Surrogate-model predictions

* zinc-blende CdTe, Cd on Te's site next to interstitial Cr: surrogate HSE06 pair binding energy for a Fermi level at the valence band's top -0.55 eV
* β-Ga2O3, Mo on Ga's site next to Si on O's site: surrogate HSE06 (remark: shallow levels aren't counted) charge transition level (+3/+2) below the conduction band minimum 2.34 eV
* YF3 [Pnma], migration of interstitial gold, orthorhombic, charge +1: estimated HSE06 migration barrier 1.19 eV
* silicon, single Ag atom replacing Si next to one O atom in an interstitial position: estimated HSE06 binding energy of the complex formed via Ag_Si(-1) + O_i(0) → Ag_Si–O_i(-1) 0.5 eV
* baddeleyite (ZrO2), Fe atom at an interstitial site beside Cl on the O site: ML-estimated HSE06 (remark: shallow levels aren't counted) thermodynamic -1/-2 level above the valence band 5.13 eV
* orthorhombic Si2N2O, substitutional Mo on the Si sublattice paired with a vacant O site: ML-estimated HSE06 (remark: shallow levels aren't counted) ε(+2/+1) measured down from the conduction band edge 5.16 eV
* hexagonal La2O3 [P-3m1], Mg_La substitution next to the O vacancy: ML-estimated HSE06 pair binding energy at total charge -1 0.04 eV
* 4H-SiC, As on Si's site next to interstitial Cu: estimated HSE06 (remark: shallow levels aren't counted) transition level for +2/+1 relative to the VBM 2.11 eV
* GeO2, Pd(i) [+2], rutile: ML-estimated r2SCAN migration barrier 1.07 eV
* ZB GaAs, Ti in place of one Ga atom beside a Cl atom occupying an As site: estimated HSE06 (remark: shallow levels aren't counted) transition level above valence band (+1/0) 1.03 eV
* Al2O3 [R-3c], interstitial Pd atoms [+3], corundum: ML-estimated r2SCAN migration barrier 3.12 eV
* 2H-MoS2 [P63/mmc], Re on Mo's site next to Sn on Mo's site: surrogate HSE06 binding energy of the pair in charge state -1 0.85 eV
* CuAu-I ordered InGaAs2 [P-4m2], complex of beryllium in place of one gallium atom and tin substituting for gallium, an ordered alloy: ML-estimated HSE06 equilibrium binding energy at mid-gap 0.29 eV
* bixbyite Y2O3, C on O's site next to Te on O's site: estimated HSE06 (remark: shallow levels aren't counted) transition level for 0/-2 relative to the VBM 4.12 eV
* rock-salt MgO, In on the Mg sublattice as a nearest neighbour of Al substituting for Mg: ML-predicted HSE06 complex binding energy, Al_Mg(+1) + In_Mg(0) + e⁻ → Al_Mg–In_Mg(0) 0.43 eV
* β-Si3N4, complex of substitutional beryllium on the silicon sublattice and an O_i interstitial: surrogate HSE06 neutral complex dissociation energy 1.7 eV
* diamond-cubic Ge, S substituting for Ge paired with an extra, interstitial Na atom: ML-HSE06 energy gain upon S_Ge(0) + Na_i(+1) + 2 e⁻ → S_Ge–Na_i(-1) 0.68 eV
* bixbyite In2O3, Sb-on-In substitution with Zn on the In sublattice as its nearest neighbour: ML-HSE06 fixed-charge binding energy (q = +1) 0.92 eV
* HfZrO4 [Pc], Ca at a site normally held by Hf and Zr at a site normally held by O side by side, an ordered alloy: ML-predicted HSE06 energy lowering upon pairing, Ca_Hf(-2) + Zr_O(-1) → Ca_Hf–Zr_O(-3) 0.04 eV
* zinc-blende ZnS, Te substituting S and migrating via a S vacancy in the 0 charge state: ML-r2SCAN long-range migration barrier 2.6 eV
* crystalline InGaZnO4, with Ga and Zn ordered in rows, nearest-neighbor pair of interstitial manganese and substitutional nitrogen on the oxygen sublattice: ML-estimated HSE06 (remark: shallow levels aren't counted) thermodynamic +3/+2 level above the valence band 1.09 eV
* sphalerite ZnSe, complex of a Li atom at an interstitial site and a Ni interstitial: estimated HSE06 fixed-charge binding energy for Li_i(+1) + Ni_i(+2) → Li_i–Ni_i(+3) -0.68 eV
* wurtzite ZnO, Cu on Zn's site next to O on Zn's site: ML-HSE06 charge-conserving binding energy for Cu_Zn(0) + O_Zn(+2) → Cu_Zn–O_Zn(+2) 0.52 eV
* LaAlO3 [R-3c], Pd_int in charge state 0, rhombohedral: surrogate HSE06 kinetic barrier to long-range diffusion 1.2 eV